NiRhP₆ (space group C2/m); ML-r2SCAN; lowest plasmon 21.2 eV